Estimates, from a fitted model

Columns: ML-estimated formation enthalpy [eV per atom]; ML-estimated volume per atom [Å³]; ML-estimated linear thermal expansion coefficient [10⁻⁶ K⁻¹]
Sr3TaAlZn3O10: -2.84 13.5 9.2
Ce2OP2: -2.24 21 12.7
Bi4S12Si3: -0.54 24 12.1
TlIn2Se4 (I-4): -0.58 29 12.1
Fe5La (F-43m): 0.00 15.6 10.7
Ba2Ga2O5: -2.67 16.1 10.2
CuTl2: 0.09 22 26.6
Ni2Tl: 0.10 14.0 15.3
B8Cr2Dy3: -0.64 11.0 7.6
TbAsO3 (Pnma): -2.74 13.6 12.6
Br2Eu: -2.38 32 23.9
CeDy3Cl4O4: -3.48 17.5 13.7
Ge4Li17: -0.33 16.1 30.0
CaNi6: -0.14 13.3 12.7
Cl4Mn: -0.97 25 29.1
O2Sc: -3.31 10.7 8.4
BrTi: -1.08 22 22.5
Al2Cu2NiO6: -2.10 9.9 7.8
Cs2Hf2V2H2O9: -2.65 14.6 11.3
F9GaHfSr: -3.71 14.2 10.2
B13Pr: -0.29 8.3 5.4
Zn15Se19: -0.73 23 10.2
O9P2Zn4 (P21): -2.26 12.5 7.3
Mn2Pr: -0.04 19.4 14.0